Estimates for ideal, clean interfaces

cubic BN(100) deposited on tetragonal HfO₂(100); ML-estimated r2SCAN+rVV10; work of separation 3.8 J/m²
Co(0001)/B-terminated ReB₂(0001); ML-estimated r2SCAN+rVV10 (remark: this method has passed no lab check, and failed one on pairs that react); work of separation 4.1 J/m²
Fm-3m DyH2(111) on F-43m ScNiSb(100); ML-estimated r2SCAN+rVV10 (remark: this method failed a lab check: work of separation); work of separation 1.6 J/m²
fcc Pd(100) deposited on tetragonal AgInS₂(110); ML-estimated r2SCAN+rVV10 (remark: this method failed a lab check: work of separation); work of separation 2.2 J/m²